YMoN3 in C2/c, Y-site Tm (Tm_Y) by ML-r²SCAN with HSE06 band edges (remark: further charges may be stable; 4f levels left out) => ε(0/+) − E_v 0.1 eV
YVO4 in Cmcm, Br on O's site by ML-DFT-HSE06 (remark: further charges may be stable) => ε(0/+) − E_v 3.1 eV
Pa3Rh3Sb4 in I-43d, H in an interstitial position (H_i) by ML-DD-RSH-CAM (remark: further charges may be stable) => ε(0/+) − E_v 0.5 eV
Cd3ZnTe4 in P-43m, Zn-site Co (Co_Zn) by ML-DFT-HSE06 (remark: further charges may be stable) => ε(0/+) − E_v 0.0 eV
magnesium selenide (MgSe) in P63mc, Mg-site vanadium by ML-DFT-HSE06 (remark: further charges may be stable) => ε(0/+) − E_v 1.7 eV
SiB2N3 in P-6, vacant N site (Va_N) by ML-DFT-HSE06 (remark: further charges may be stable) => ε(0/+) − E_v 2.0 eV
InAsS4 in I-4, In-site Mn (Mn_In) by ML-r²SCAN+rVV10 with HSE06 band edges (remark: further charges may be stable) => ε(0/+) − E_v 0.4 eV
WO(P2O7) in C2/m, W-site Re (Re_W) by ML-r²SCAN+rVV10 with HSE06 band edges (remark: further charges may be stable) => ε(0/+) − E_v 1.6 eV
BeSiAsP in Cc, Se on As's site by ML-r²SCAN with HSE06 band edges (remark: further charges may be stable) => ε(0/+) − E_v 1.6 eV
Ba2CaBiSb in Cmc21, Ca-site Er (Er_Ca) by ML-DFT-HSE06 (remark: further charges may be stable; 4f levels left out) => ε(0/+) − E_v 1.3 eV
Sc4Al2O9 in P21/c, Sc-site Ce (Ce_Sc) by ML-DFT-HSE06 (remark: further charges may be stable) => ε(0/+) − E_v 3.6 eV
Zn3SeS2 in Cc, Zn-site Al (Al_Zn) by ML-DFT-HSE06 (remark: further charges may be stable) => ε(0/+) − E_v 3.0 eV